Estimated by a model fitted to DFT

compound & symmetry & case & functional & migration barrier [eV] \\
\hline
diamond-cubic Si & - & migration of the $\mathrm{Sn_{Si}}$–$\mathrm{Vac_{Si}}$ pair, doubly negative & estimated r2SCAN meta-GGA & 1.57 \\
θ-Al$_{2}$O$_{3}$ & - & interstitial manganese ($\mathrm{Mn_{i}}$) diffusion, net charge +4 & surrogate HSE06 hybrid DFT & 1.6 \\
bixbyite In$_{2}$O$_{3}$ & - & interstitial tungsten ($\mathrm{W_{i}}$) diffusion, net charge +4 & ML-estimated HSE06 hybrid DFT & 1.89 \\
bixbyite O$_{3}$Y$_{2}$ & - & interstitial phosphorus ($\mathrm{P_{i}}$) diffusion, singly negative & ML-predicted HSE06 hybrid DFT & 1.44 \\
bulk 2H-Se$_{2}$W & - & interstitial copper ($\mathrm{Cu_{i}}$) diffusion, singly positive & ML-predicted HSE06 hybrid DFT & 0.48 \\
zinc blende BN & - & interstitial germanium ($\mathrm{Ge_{i}}$) diffusion, net charge 0 & surrogate HSE06 hybrid DFT & 1.54 \\
zinc blende TeZn & - & migration of the $\mathrm{Mo_{Zn}}$–$\mathrm{Vac_{Zn}}$ pair, singly negative & ML-HSE06 hybrid DFT & 1.73 \\
α-quartz GeO$_{2}$ & - & migration of the $\mathrm{C_{O}}$–$\mathrm{Vac_{O}}$ pair, doubly positive & ML-r2SCAN meta-GGA & 2.8 \\
SiC & P63mc & As migration by the vacancy mechanism, 4H, on Si's site, paired with a vacancy of Si, charge 0 & estimated r2SCAN meta-GGA & 4.69 \\
zinc blende AsGa & - & interstitial sulfur ($\mathrm{S_{i}}$) diffusion, doubly negative & ML-estimated r2SCAN meta-GGA & 1.09 \\
polar orthorhombic HfO$_{2}$ & - & interstitial titanium ($\mathrm{Ti_{i}}$) diffusion, net charge 0 & ML-HSE06 hybrid DFT & 2.35 \\
rhombohedral AlLaO$_{3}$ & - & interstitial nitrogen ($\mathrm{N_{i}}$) diffusion, triply positive & ML-estimated r2SCAN meta-GGA & 1 \\
anatase O$_{2}$Ti & - & interstitial scandium ($\mathrm{Sc_{i}}$) diffusion, triply positive & ML-estimated r2SCAN meta-GGA & 1.18 \\
zinc blende AlAs & - & interstitial germanium ($\mathrm{Ge_{i}}$) diffusion, doubly positive & ML-r2SCAN meta-GGA & 1.23 \\
cuprite Cu$_{2}$O & - & interstitial beryllium ($\mathrm{Be_{i}}$) diffusion, net charge 0 & estimated HSE06 hybrid DFT & 0.82 \\
GaSb & F-43m & N migration by the interstitial mechanism, zinc-blende, charge -2 & ML-estimated HSE06 hybrid DFT & 1.19 \\